ML estimates for materials that may not exist (not first-principles results):

ML-r²SCAN run on Rb2Cd2(SO4)3 [#198] finished: widest gap in the phonon density of states = 352 cm-1
ML-r2SCAN+rVV10 run on Bi3InSe6 [#160] finished: widest gap in the phonon density of states = 0 cm-1
ML-r2SCAN+U run on Sm2ZnTiO6 [P21/c] finished: widest gap in the phonon density of states = 27 cm-1
ML-r²SCAN run on Sr2AgO2F [#166] finished: widest gap in the phonon density of states = 76 cm-1
ML-r²SCAN run on LaOF [#166] finished: widest gap in the phonon density of states = 7 cm-1
ML-r²SCAN run on KSr3BiO6 [#167] finished: widest gap in the phonon density of states = 31 cm-1
ML-r2SCAN+U run on Cd2MnWO6 [#15] finished: widest gap in the phonon density of states = 42 cm-1
ML-r²SCAN run on CdPdO3 [#148] finished: widest gap in the phonon density of states = 73 cm-1
ML-r2SCAN+U run on Ac2FeGaO6 [P21/c] finished: widest gap in the phonon density of states = 33 cm-1
ML-r²SCAN run on AgCr4GeSe8 [F-43m] finished: widest gap in the phonon density of states = 9 cm-1
ML-r2SCAN+rVV10 run on KGd3O2NI3 [C2/m] finished: widest gap in the phonon density of states = 67 cm-1
ML-r²SCAN run on SnPdF6 [#2] finished: widest gap in the phonon density of states = 64 cm-1
ML-r²SCAN run on YGa2Ge2 [#164] finished: widest gap in the phonon density of states = 8 cm-1
ML-r2SCAN+rVV10 run on NaSrBi [#189] finished: widest gap in the phonon density of states = 8 cm-1
ML-r2SCAN+rVV10 run on YInSe2 [R-3m] finished: widest gap in the phonon density of states = 1 cm-1
ML-r2SCAN+U run on VF4 [#139] finished: widest gap in the phonon density of states = 107 cm-1
ML-r²SCAN run on AcAuO3 [#11] finished: widest gap in the phonon density of states = 30 cm-1
ML-r²SCAN run on MnSnPdPt4Se11 [P63/mmc] finished: widest gap in the phonon density of states = 5 cm-1
ML-r2SCAN+rVV10 run on Rb4TaAg2SbO8 [#1] finished: widest gap in the phonon density of states = 119 cm-1
ML-r²SCAN run on BaPtP [#198] finished: widest gap in the phonon density of states = 148 cm-1
ML-r²SCAN run on BaCrTeO6 [#149] finished: widest gap in the phonon density of states = 40 cm-1
ML-r2SCAN+rVV10 run on Pt2GeO6 [#12] finished: widest gap in the phonon density of states = 39 cm-1
ML-r²SCAN run on Ag2InBS4 [I-4] finished: widest gap in the phonon density of states = 146 cm-1
ML-r²SCAN run on RaSr2Ti3Ag6Te12 [#100] finished: widest gap in the phonon density of states = 57 cm-1